## GaP0.75As0.25/In0.5Al0.25Ga0.25P heterostructure on AlAs0.5P0.5(001)
ML-HSE06+SOC results
remark: this method failed a lab check
valence band offset (GaAs0.25P0.75 relative to In0.5Al0.25Ga0.25P): 0.27 eV

## La6Te6SO2 in Pc
ML-r²SCAN and r²SCAN+rVV10 results
electronic dielectric constant: 7.81

## LaP(311) surface in #225
an ML model of the study of adsorption in HSE06 (starting from r²SCAN's structures) results
OH adsorption energy (HSE06): -0.83 eV

## LaMn2Ni3 in Cmmm, (010) surface
ML-DFT-r2SCAN results
γ_surf: 1.51 J/m2

## AlZrPd4Y2 in #164
ML-DFT-r2SCAN results
compression modulus: 115 GPa

## I41/a CaZnF4(001)/I4/mmm Sr2TiO4(001) interface
ML-r²SCAN+rVV10 results
remark: this method failed a lab check
ideal work of separation (W_sep): 1.16 J/m2

## Bi2LuNaCs2 in #72, lanthanum at an interstitial site
an ML model of the study of a defect (r²SCAN+rVV10, against HSE06's band edges) results
remark: further charges may be stable
E_form (mid-gap Fermi level, growth conditions favoring the defect): 1.75 eV

## In0.75Ga0.25As0.5625P0.4375/GaP0.1875As0.8125 heterostructure on GaAs(001)
ML-HSE06+SOC results
remark: this method failed a lab check
valence band offset (In0.75Ga0.25As0.5625P0.4375 relative to GaAs0.8125P0.1875): 0.08 eV

## amorphous tungsten tellurium oxide (W0.63Te0.37O2.63)
ML-r²SCAN+rVV10 results
remark: a learned potential made the glass
dens.: 5.92 g/cm^3

## La2HgC2 in C2/c, (001) surface
ML-DFT-r2SCAN results
γ_surf: 0.76 J/m2

## Au5Sn in contact with CdSe(10-10)
ML-DFT-r2SCAN results
interfacial energy per unit area (γ_int): 0.27 J/m2

## AlInCdTe2Se2 in #1, T = 300 K
ML-r²SCAN+rVV10 results
κ_lat without phonon-isotope scattering: 3.6 W/mK